trigonal Na2ThAs2 (0001) surface (#164) by ML-r2SCAN+rVV10 → surface energy 0.38 J/m2
cubic TiN(100) on a cubic Cu3Au(110) substrate, coincidence cell 2 by ML-r2SCAN+rVV10 (remark: this method failed a lab check) → work of separation 1.81 J/m²
Be2SnGeP4 (I-4), C on P's site by ML-r2SCAN with HSE06 band edges (remark: further charges may be stable) → transition level above valence band (0/-1) 0.04 eV
P solute in Rh at 850 K by ML-r2SCAN → free energy of segregation to grain boundaries -1.45 eV
trigonal LiZnAlH6 (#150) by ML-r2SCAN+rVV10 → mean lattice thermal conductivity with one isotope of each element at 300 K by the Boltzmann equation in r2SCAN 5.5 W/(m K)
non-crystalline (B2O3)0.493(SiO2)0.507 by ML-r2SCAN with HSE06's shift (remark: a learned potential made the glass; this method failed a lab check) → estimated Tauc gap 8.12 eV
In0.8125Ga0.1875As0.5625P0.4375/Hg0.5Zn0.25Mg0.25Se heterojunction (substrate: GaSb(110)) by ML-HSE06 + spin-orbit coupling (remark: this method failed a lab check) → hole barrier from the first layer into the second 0.54 eV
amorphous Hf41Co27Si20Al12 oxide by ML-r2SCAN+rVV10 (remark: a learned potential made the glass) → Young's modulus 115 GPa
CoGa/Ga2AsSb(001) Schottky junction by ML-r2SCAN → interface energy 0.83 J/m²
tetragonal SrZnPF (#129) by ML-r2SCAN (remark: without LO-TO splitting) → highest zone-center phonon 335 cm-1
NbTaB2 (Amm2), (001) surface by ML-r2SCAN → surface energy 3.60 J/m2
TaV3Ru4 (R-3m), (0001) surface by ML-r2SCAN+rVV10 → work function 4.06 eV
non-crystalline (TeO2)0.846(Ta2O5)0.055(Al2O3)0.044(GeO2)0.055 by ML-r2SCAN+rVV10 (remark: a learned potential made the glass) → density 5.58 g/cm³
Ni on Ge(110) by ML-r2SCAN with HSE06 band edges (remark: this method failed a lab check) → electron barrier 0.57 eV
amorphous Si56Se44 by ML-r2SCAN (remark: a learned potential made the glass) → static dielectric constant 8.6
Ta3Mo on HfSiO4 by ML-r2SCAN (remark: a learned potential made the glass) → unrelaxed work of separation 2.18 J/m²
BaxSr1−xHfO3 (x = 0.5)/BaxPb1−xHfO3 (x = 0.5) heterojunction (substrate: Ba0.5Sr0.5HfO3(001)) by an ML model of a dielectric-dependent hybrid + spin-orbit coupling (remark: this method failed a lab check) → electron barrier from the first layer into the second -0.79 eV
tetragonal VFe5Ir6 (#130) by ML-r2SCAN → estimated band gap 0.00 eV
orthorhombic Sr2PdO3(001) on a HfO2(001) [Pbca] substrate by ML-r2SCAN+rVV10 (remark: this method failed a lab check) → work of separation 1.31 J/m²
SiO2/HfO2 (amorphous, dipole layer: Pa oxide) by ML-r2SCAN (remark: a learned potential made the glass; this method failed a lab check; the HfO2 is largely crystalline) → threshold shift -0.213 V
ZrB (Cmcm) by ML-r2SCAN → estimated band gap 0.00 eV
monoclinic NaMnB5O9 (#14), sodium-on-manganese antisite by ML-r2SCAN with HSE06 band edges (remark: further charges may be stable) → transition level above valence band (0/-1) 1.89 eV
monoclinic Sc7CoV8O32 (021) surface (#5) by ML-r2SCAN → surface energy 0.79 J/m2
amorphous Ge8P3Se86Te3 by ML-r2SCAN+rVV10 (remark: a learned potential made the glass) → formation energy 0.02 eV/atom